Task: estimate the ML-r2SCAN and HSE06 result for SrLa3VO13 (I-42d).
Answer: ε(0) 14.9

Task: estimate the ML-HSE06 result for Lu4Si9O3N14 (Cm).
Answer: optical dielectric constant 4.10